These calculated values have been blurred a little, so none is exact

| formula | symmetry | case | theory | remark | E(0/-1) − E_VBM [eV] |
|---|---|---|---|---|---|
| monoclinic HfO2 | P21/c | one Ca atom in place of a host Hf atom adjacent to Lu occupying one Hf site | approximate HSE06 | the host may rearrange around Ca_Hf–Lu_Hf(0); the host may rearrange around Ca_Hf–Lu_Hf(-1) | 0.99 |